Surrogate-model predictions

hexagonal ZrNi3 (0001) on a cubic LaRu2 (111) substrate by estimated r2SCAN+rVV10 -> W_sep 3.4 J m⁻²
Fd-3m LaRh2(111) on Fm-3m HfB12(111) by estimated r2SCAN+rVV10 -> W_sep 4.6 J m⁻²
tetragonal Na2HgO2 (110) on an orthorhombic Ag2BaSnS4 (001) substrate by estimated r2SCAN+rVV10 -> W_sep 0.3 J m⁻²
tetragonal TaAs (101) on an orthorhombic K2PtS2 (011) substrate by estimated r2SCAN+rVV10 (remark: this method failed a lab check: work of separation) -> W_sep 0.6 J m⁻²
P-421c Pd4S(100) on Cmc21 Ge2ON2(110) by estimated r2SCAN+rVV10 (remark: this method failed a lab check: work of separation) -> W_sep 2.6 J m⁻²
cubic MgAg (100) on a rock-salt ThP (100) substrate by estimated r2SCAN+rVV10 -> W_sep 1.4 J m⁻²
rutile RuO2 (100) on a cubic TiRu (111) substrate by estimated r2SCAN+rVV10 -> W_sep 4.9 J m⁻²
cubic ScAl3 (110) on a cubic CaSe (100) substrate by estimated r2SCAN+rVV10 (remark: this method failed a lab check: work of separation) -> W_sep 0.6 J m⁻²